crystal & space group & system & method & result \\
\hline
Ar3 K1 Li1 Se9 Zr1 & #11 & - & ML-r2SCAN+rVV10 & m$_{e}$* 0.84 mₑ \\
Y$_{2}$Ge$_{2}$O$_{7}$ (yttrium digermanate) & #227 & Y–Ge exchange defect, charge: 0 & ML-DFT-r2SCAN & swap energy ΔE$_{swap}$ for two nearby atoms 3.90 eV \\